# Output of a DFT surrogate for possibly hypothetical materials (not first-principles results)

compound	symmetry	system	theory	isotopically pure lattice thermal conductivity [W/(m K)]
Sb2Se2S	No. 62	T = 300 K	ML-r2SCAN+rVV10	1.1